# Values estimated by a neural network for possibly hypothetical materials (not calculations)

ML-r2SCAN meta-GGA run on Ba₂ZnCuGa₂F₁₄ [C2/c], T = 300 K finished: isotopically pure κ_ph = 1.4 W m-1 K-1
ML-r2SCAN meta-GGA run on MoMnCo₂ [P4/mmm] finished: predicted band gap = 0.0 eV
ML-r2SCAN meta-GGA run on Rh₃SnTe₅ [P2/m], Rh–Sn antisite pair, charge: 0 finished: formation energy of a close antisite pair = 2.6 eV
ML-HSE06 + SOC run on junction between GaSb₀.₅As₀.₅ and Al₀.₄₃₇₅Ga₀.₅₆₂₅As₀.₂₅Sb₀.₇₅, strained to AlAs₀.₈₇₅Sb₀.₁₂₅ (110) (remark: this method failed a lab check) finished: valence-band offset (GaAs₀.₅Sb₀.₅ minus Al₀.₄₃₇₅Ga₀.₅₆₂₅As₀.₂₅Sb₀.₇₅) = -0.1 eV
ML-r²SCAN+rVV10 with HSE06 band edges run on K₂SiSe₃ [P-1], Al_Si (remark: further charges may be stable) finished: trap level E_t − E_v (-/0) = 1.2 eV
ML-r2SCAN meta-GGA run on PbBiOF₃ [P4/nmm] finished: modulus of rigidity = 28 GPa
ML-r²SCAN+rVV10 run on bilayer CdBr2 (group 166) (remark: this method failed a lab check) finished: interlayer separation energy = 0.18 J/m2
ML-r²SCAN+U+rVV10 run on Li₄PuO₅ [I4/m] finished: predicted band gap = 1.5 eV